Estimated by a model fitted to DFT

surrogate r2SCAN predicts that interstitially diffusing Cu in the +1 charge state in Hf0.5Zr0.5O2 in hafnia's polar orthorhombic form, with Hf and Zr in alternate (001) planes has a migration barrier of 1.14 eV.
estimated HSE06 predicts that a Zr atom occupying an Al site beside Y in place of one Al atom in alpha-Al2O3 in R-3c (remark: shallow levels aren't counted) has a +1/0 level below the conduction band minimum of 2.15 eV.
ML-predicted HSE06 predicts that the Fe interstitial immediately neighbouring Ca occupying one Zr site in monoclinic ZrO2 (remark: shallow levels aren't counted) has a CBM-referenced depth of ε(-1/-2) of 1.01 eV.
surrogate r2SCAN gives K(Ta) diffusing via V(Ta) in Ta (bcc) a migration barrier of 1.47 eV.
ML-estimated HSE06 gives a nearest-neighbor pair of an O_N substitution and Cl on the N site in wurtzite GaN (remark: shallow levels aren't counted) a E(+3/+1) − E_VBM of 2.5 eV.
surrogate HSE06 gives substitutional Mo on the In site next to a single Al atom replacing In in bixbyite In2O3 in Ia-3 an energy released by the reaction Al_In(0) + Mo_In(+3) → Al_In–Mo_In(+3) of 0.2 eV.
ML-HSE06 gives interstitial N paired with a Na interstitial in monoclinic HfO2 in P21/c a binding energy evaluated at mid-gap of 0.59 eV.
ML-HSE06 gives P on O's site next to interstitial Be in monoclinic Ga2O3 a fixed-charge binding energy (q = +3) of -0.39 eV.
ML-HSE06 predicts that Lu substituting for La adjacent to Fe on the La sublattice in hexagonal La2O3 has a binding energy of the +2 complex of 0.32 eV.
estimated HSE06 predicts that a complex of substitutional Li on the Sn site and a single O vacancy at nearest-neighbour separation in litharge-type SnO has a binding energy of the complex formed via Li_Sn(-1) + v_O(0) → Li_Sn–v_O(-1) of 0.03 eV.
ML-predicted HSE06 gives the Be_i-Cl_i pair in bixbyite Y2O3 (remark: shallow levels aren't counted) a position of the +2/+1 level above the VBM of 1.9 eV.
ML-estimated HSE06 gives a pair made of an interstitial vanadium atom and a Cu dopant on a Zn site in ZnO a complex binding energy for Cu_Zn⁰ + vanadium_i²⁺ -> (Cu_Zn–vanadium_i)²⁺ (energy cost of separating the pair) of 0.88 eV.
estimated HSE06 predicts that one Y atom in place of a host Ge atom and Zn substituting for Ge side by side in quartz-type GeO2 (remark: shallow levels aren't counted) has a ε(-1/-2) referenced to the valence band edge of 3.01 eV.
surrogate HSE06 gives a Se_Te substitution next to a Cl_i interstitial in ZnTe in F-43m a fixed-charge binding energy for Se_Te(0) + Cl_i(+1) → Se_Te–Cl_i(+1) of 0.32 eV.
ML-estimated HSE06 predicts that the Fe_Si substitutional defect and a single Sb atom replacing Hf side by side in hafnon, HfSiO4 has a charge-conserving binding energy for Fe_Si(-1) + Sb_Hf(+1) → Fe_Si–Sb_Hf(0) of 0.69 eV.
ML-estimated HSE06 gives a nearest-neighbor pair of Be in place of one Sc atom and Ag at a Sc site in cubic Sc2O3 in Ia-3 a complex binding energy, Ag_Sc(0) + Be_Sc(+1) → Ag_Sc–Be_Sc(+1) of 1.27 eV.
surrogate r2SCAN predicts that Ba migration by the vacancy mechanism in SiC in P63mc (4H, on C's site, paired with a vacancy of C, charge 0) has a long-range migration barrier of 4.49 eV.
ML-HSE06 gives the Re_Ce-Ti_Ce pair in fluorite CeO2 a pair binding energy at total charge -1 of 0.47 eV.
ML-predicted HSE06 gives Al on Si's site next to Zn on Si's site in β-Si3N4 a binding energy at E_F = the valence band's top of 0.4 eV.
estimated HSE06 gives substitutional silicon on the oxygen sublattice beside an arsenic atom occupying a silicon site in α-quartz SiO2 a binding energy (positive if they attract) (between neutral defects) of 3.86 eV.
ML-predicted HSE06 predicts that gallium on the arsenic site beside fluorine at an arsenic site in zinc-blende AlAs has a neutral complex dissociation energy of 1.57 eV.
surrogate HSE06 predicts that the 1NN complex of N substituting for O with the Ca-on-Mg substitution in rock-salt MgO has a pair binding energy (Ca_Mg(0) + N_O(+4) → Ca_Mg–N_O(+4)) of 0.19 eV.
estimated HSE06 gives a complex of substitutional Ba on the Sn sublattice and Ga replacing a Sn atom in rutile SnO2 an energy released by the reaction Ba_Sn(0) + Ga_Sn(-1) → Ba_Sn–Ga_Sn(-1) of 1.03 eV.
ML-predicted HSE06 gives Ca on Zr's site next to a vacancy of Si in zircon-type ZrSiO4 a binding energy of the 0 complex of 1.6 eV.